Learned estimates of DFT results for real and hypothetical materials:

1. trigonal Be2TiO3 (space group P-3m1), neutral oxygen vacancy (VO), oxygen chemical potential at its upper limit: ML-r²SCAN+U ΔEf 6.54 eV
2. monoclinic Na2BaTe2 (space group C2/c): ML-r²SCAN+rVV10 direction-averaged phonon thermal conductivity of the isotopically pure crystal at 300 K from the Boltzmann transport equation with r2SCAN 1.46 W m⁻¹ K⁻¹
3. non-crystalline Sr0.49As0.24Se0.17Ga0.1: ML-r²SCAN+rVV10 (remark: a learned potential made the glass) volumetric mass density 4.43 g/cc
4. C-type Gd2O3(110) on a tetragonal ZrO2(001) substrate: ML-r²SCAN+rVV10 with HSE06 band edges (remark: 4f levels left out) valence band offset (Gd2O3 relative to ZrO2) 0.66 eV
5. BaTiO3/Sr0.5Ca0.5Sn0.25Ti0.75O3 heterostructure, (001) orientation, at the in-plane lattice constant of K0.5Na0.5TaO3: an ML model of a dielectric-dependent hybrid with spin–orbit coupling (remark: this method failed a lab check) conduction band offset (Sr0.5Ca0.5Sn0.25Ti0.75O3 relative to BaTiO3) 0.32 eV
6. cubic Tb2Mn2O7 (100) surface (space group Fd-3m): an ML model of the study of adsorption in HSE06+D4 (starting from r²SCAN's structures) HSE06+D4 adsorption energy of hydrogen -2.05 eV
7. non-crystalline La0.61Al0.27Hf0.12O1.56: ML-r²SCAN+rVV10 (remark: a learned potential made the glass) volumetric mass density 6.00 g/cc
8. a-Sc0.8Zr0.2O1.6 deposited on 4H-SiC: ML-r²SCAN with hybrid band edges (remark: a learned potential made the glass; this method failed a lab check) conduction band offset (Sc0.8Zr0.2O1.6 relative to 4H-SiC) 0.50 eV
9. orthorhombic Hf2RhS6 (space group Pnma): ML-r²SCAN resistivity ρ at 300 K 149 micro-ohm cm
10. non-crystalline Si0.36Nb0.34Ti0.3O2.17: ML-r²SCAN (remark: a learned potential made the glass) εs 13.0
11. non-crystalline Se0.46Ge0.29As0.25: ML-r²SCAN (remark: a learned potential made the glass) εs 12.7
12. tetragonal Na4Fe2S5 (space group I4/mmm): ML-r²SCAN+U CBM effective mass 9.1 m0
13. orthorhombic BaB2Se6(001) on an antiperovskite K3OI(110) substrate: ML-r²SCAN+rVV10 with HSE06 band edges valence band offset (BaB2Se6 relative to K3OI) -1.63 eV
14. non-crystalline Se0.55Ge0.3Sb0.11Ga0.04: ML-r²SCAN+D3 (remark: a learned potential made the glass) energy of formation per atom -0.18 eV atom⁻¹
15. amorphous SiO2/HfO2 stack with an oxide layer whose cations are 50% dysprosium and 50% tantalum at a combined areal density of 3.6×10¹⁴ cm⁻²: ML-r²SCAN (remark: a learned potential made the glass; this method failed a lab check; the HfO2 is largely crystalline) threshold-voltage change (ΔVTH) -0.175 V
16. LaZnAg (space group P63/mmc): ML-r²SCAN resistivity ρ at 300 K 50 micro-ohm cm
17. Fm-3m SrTe(100) on P213 RuGe(100): ML-r²SCAN+rVV10 with HSE06 band edges valence band offset (SrTe relative to RuGe) -0.71 eV
18. Im-3m V(100) on P63/mmc GaSe(0001): ML-r²SCAN+rVV10 with HSE06 band edges (remark: this method failed a lab check) Schottky barrier height for electrons 1.32 eV
19. monoclinic KInCr2O8 (11-1) surface (space group C2/m), from the bulk band edges: ML-HSE IP 8.88 eV
20. Hg0.5Zn0.0625Mg0.4375S0.4375Te0.5625/GaSb heterostructure, (001) orientation, at the in-plane lattice constant of GaSb: ML-HSE06 with spin–orbit coupling (remark: this method failed a lab check) conduction band offset (GaSb relative to Hg0.5Zn0.0625Mg0.4375S0.4375Te0.5625) 0.42 eV
21. orthorhombic PbSm2ZrO7 (space group Imma): ML-r²SCAN (remark: without LO-TO splitting) maximum zone-center phonon frequency (no LO-TO splitting) 712 1/cm
22. GaLiSF (space group P4/nmm): ML-r²SCAN εs 18.9
23. ZnO/Mg0.375Cd0.0625Zn0.5625O heterostructure, (0001) orientation, at the in-plane lattice constant of AlN: ML-HSE06 with spin–orbit coupling (remark: this method failed a lab check) conduction band offset (Mg0.375Cd0.0625Zn0.5625O relative to ZnO) 0.32 eV
24. trigonal Nd3Cu3Bi4 (space group P-3), absolute temperature 300 K: ML-r²SCAN+rVV10 kL (no isotope scattering) 2.12 W m⁻¹ K⁻¹